YCu₃(116) (I4/mmm) / ML-r²SCAN / surface energy σ: 1.18 J m⁻²
Pt₅InSi(001) (P4/mmm) / ML-GGA-PBEsol / surface energy σ: 1.87 J m⁻²
Y₂HfN₃(110) (I4/mmm) / ML-r²SCAN / surface energy σ: 1.19 J m⁻²
NaMgVO₄(001) (Pnma) / ML-r2SCAN+U+rVV10 / surface energy σ: 0.94 J m⁻²
Ag₂PtS₃(401) (Pbam) / ML-r2SCAN+rVV10 / surface energy σ: 0.73 J m⁻²
HfSi3 (I4/mmm), (102) surface / ML-r²SCAN / surface energy σ: 1.32 J m⁻²
ZrCu₄In(110) (F4̄3m) / ML-r²SCAN / surface energy σ: 1.56 J m⁻²
Pt₃GaAl(011̄2) (R3̄m) / ML-r²SCAN / surface energy σ: 1.43 J m⁻²
ErNiGa2 (Cmmm), (010) surface / ML-r²SCAN / surface energy σ: 1.46 J m⁻²
V₂Ni₅Pt₅(112̄) (C2/m) / ML-r²SCAN / surface energy σ: 2.04 J m⁻²
FeRhAl (Pnma), (112) surface / ML-r²SCAN / surface energy σ: 1.93 J m⁻²
NiRh₂Ir₉(112) (P4/mmm) / ML-r²SCAN / surface energy σ: 2.43 J m⁻²